Neither calculated nor measured, every value below is a machine-learned model's estimate of what the named method would find. Some random noise has been added.

If estimated DFT-HSE06 is used for interstitial Mn next to interstitial vanadium in HfO2 (Pca21), the resulting Eb for neutral defects (positive = bound) is 0.6 eV.
The estimated DFT-HSE06 result for the pairing energy (positive if bound) for neutral pair from neutral constituents of a Br–S defect pair (Br<sub>O</sub>–S<sub>i</sub>) in rhombohedral LaAlO<sub>3</sub> (R-3c, rhombohedral) is about 2.7 eV.
Next is Rh(111) on Hf-terminated orthorhombic perovskite-structured SrHfO3(101) with H at 0.52 monolayer coverage where the two meet (remark: this method failed a lab check: a work of adhesion's change between two substrates), where estimated r2SCAN+rVV10 puts the relaxed film-substrate work of separation at 1.1 J/m².
The entry for Ge containing the Ti interstitial attached to a vacant site bordered by four As in substitutional positions records the estimated DFT-HSE06 neutral-interstitial binding energy as 2.15 eV.
In the case of K(110) in contact with Ti-terminated 211 MAX-structured Ti2AlN(0001) across an interface containing 2.6 atoms of B per square nanometre (remark: this method has passed no lab check, and failed one on pairs that react), the relaxed separation work (lower of the values for leaving the impurity on the film or on the substrate) from estimated r2SCAN+rVV10 is 1.1 J/m².
The short answer is that the estimated r2SCAN+rVV10 work of adhesion (energy per area to part the interface into relaxed surfaces, leaving the impurity where the energy is lower) for the Ce(001)/C40-structured TaSi2(10-11) stack with C impurities at 1.4e15 cm⁻² between the layers (remark: this method has passed no lab check, and failed one on pairs that react) is 2.2 J/m².
For the relaxed work of adhesion for NiAl(110) bonded to rutile-structured MgF2(110) with 10.1 N atoms per square nanometre in between (remark: this method failed a lab check: a work of adhesion's change between two substrates), the estimated r2SCAN+rVV10 value is 0.4 J/m².
The estimated DFT-HSE06 prediction for the binding energy (> 0 is attractive) for neutral defects of a pair made of a substitutional Sr impurity at the Ga site and interstitial O (Sr_Ga–O_i) in gallium antimonide is about 1.4 eV.
The estimated DFT-r2SCAN segregation energy (best interface site versus semiconductor bulk, negative values favour pile-up) for an extra Ti atom between lattice sites at the interface of Ge(001) with an overlayer of Y5Si3 (Mn5Si3 type) (remark: an idealized interface) is -2.63 eV.
The dopant segregation energy (positive if the dopant prefers the semiconductor interior to every interface site) for an extra Na atom between lattice sites in the interfacial region of PdGa5/Si(110) (remark: an idealized interface), according to estimated DFT-r2SCAN, is -1.6 eV.
Q: What is the estimated DFT-HSE06 interstitial trapping energy (energy before capture minus energy after, neutral charge states throughout) for an interstitial Mo atom held at a complex of one vacancy and two Se on adjoining lattice sites in Si? A: about 2.1 eV.
For the binding energy for neutral defects (energy released on pairing) for In on Ge's site next to Nb on Ge's site in zinc-blende SiGe (F-43m, an ordered alloy), the estimated DFT-HSE06 value is about 1.3 eV.
The estimated DFT-HSE06 data give the E_bind (energy released on pairing) for neutral pair from neutral constituents for Si incorporated on the Se sublattice next to Al incorporated on the W sublattice in 2H-tungsten(IV) selenide as 0.6 eV.
